Estimated by a model fitted to DFT

At the ML-predicted HSE06 hybrid DFT level, Nb on Hf's site next to P on O's site in monoclinic HfO2 [P21/c] (remark: shallow levels aren't counted) shows a trap level Et − Ev (+6/+4) of 1.63 eV.